Estimates from a network trained on simulations for known or invented materials

Within ML-DFT-r2SCAN, the TiCu$_2$Al/silicon(111) contact is found to have an interfacial energy per unit area (γ$_{int}$) of 0.74 J/m2. Within ML-DFT-r2SCAN, a crystalline TiMo/amorphous zirconia stack, with 2 interfacial O atoms per nm² (remark: a learned potential made the glass) is found to have an unrelaxed interfacial separation energy per unit area of 3.90 J/m2.